Compound & Symmetry & Functional & Result \\
\hline
Fr3NaAsP3O12 & C2/c & ML-r²SCAN & high-frequency dielectric constant ε∞ (r2SCAN) 2.51 \\
HfPd3Si2 & Cmmm & ML-r²SCAN & formation energy -0.67 eV atom⁻¹ \\
Ia-3 Mg3P2(110) on C2/m BiSe2(100) & - & ML-r²SCAN+rVV10 with HSE06 band edges & valence band offset (Mg3P2 relative to BiSe2) -0.54 eV \\
SiOsGe4 & I4/mcm & ML-r²SCAN & incompressibility 128 GPa \\